Estimated by a model fitted to DFT

crystal & method & remark & W_sep [J m⁻²] \\
\hline
Sc2C(01-11)/CoPt(001) interface & estimated r2SCAN+rVV10 & - & 3.68 \\
Nb3Sn(100)/NaCl(110) interface & estimated r2SCAN+rVV10 & this method failed a lab check: work of separation & 0.67 \\
Co2Si(100)/Fe(110) interface & estimated r2SCAN+rVV10 & - & 4.47 \\
P63/mmc Mg(0001) on Fm-3m ScB12(111) & estimated r2SCAN+rVV10 & - & 4.11 \\
TaS3(10-2)/CdO(100) interface & estimated r2SCAN+rVV10 & this method failed a lab check: work of separation & 0.38 \\
P-3m1 Co2AlSi2(0001) on P63/mcm Sc5Si3(0001) & estimated r2SCAN+rVV10 & - & 2.99 \\
YPd3(100)/InGaSb2(001) [zincblende (100)] interface & estimated r2SCAN+rVV10 & this method failed a lab check: work of separation & 2.35 \\
P4/nmm LaCuOSe(100) on R-3m RbTbS2(10-14) & estimated r2SCAN+rVV10 & - & 1 \\
Pnma Ni2Si(101) on Cmcm YSi(111) & estimated r2SCAN+rVV10 & - & 2.88 \\
BaNbO3(110)/Tl(0001) interface & estimated r2SCAN+rVV10 & - & 0.64 \\
NiSi(001)/AuBr(001) interface & estimated r2SCAN+rVV10 & this method failed a lab check: work of separation & 0.45 \\
Al(111)/YIr2(110) interface & estimated r2SCAN+rVV10 & - & 4.21 \\
F-43m ScAuSn(100) on I41/amd TaBO4(110) & estimated r2SCAN+rVV10 & - & 0.99 \\
I-42d CuInTe2(110) on C2/m HgCdO2(010) & estimated r2SCAN+rVV10 & - & 0.84 \\
P-3m1 Ag2BaS2(10-11) on Pm-3m BaZrO3(100) & estimated r2SCAN+rVV10 & - & 1.26 \\
Ho(10-10)/MoSi2(110) interface & estimated r2SCAN+rVV10 & - & 3.38 \\
P63/mmc LiNbO2(0001) on R-3c CaCO3(10-11) & estimated r2SCAN+rVV10 & - & 1.05 \\
CdTe(110)/Ca3SiO(100) interface & estimated r2SCAN+rVV10 & - & 1.27 \\
Re(0001)/SrTl(100) interface & estimated r2SCAN+rVV10 & - & 2.32 \\
Sb(0001) on Ta2C(01−12) (anti-CdI2 structure) & estimated r2SCAN+rVV10 & this method has passed no lab check, and failed one on pairs that react & 2.27 \\
I41/amd YVO4(100) on I4/mcm RbN3(100) & estimated r2SCAN+rVV10 & - & 0.92 \\
YNi2(110)/BeSiN2(010) interface & estimated r2SCAN+rVV10 & this method failed a lab check: work of separation & 2.74 \\
Cu3Ge(100)/NaInSe2(11-20) interface & estimated r2SCAN+rVV10 & this method failed a lab check: work of separation & 0.92 \\
Zn(0001)/MoSi2(110) interface & estimated r2SCAN+rVV10 & - & 2.25 \\